Estimated by a model fitted to DFT

* Pm-3m FeNi3(111) on I4/mcm Ta2B(001): ML-predicted r2SCAN+rVV10 interfacial work of separation 5 J/m²
* P-3m1 HfTe2(0001) on Pm-3n V3Sb(110): ML-predicted r2SCAN+rVV10 interfacial work of separation 2.23 J/m²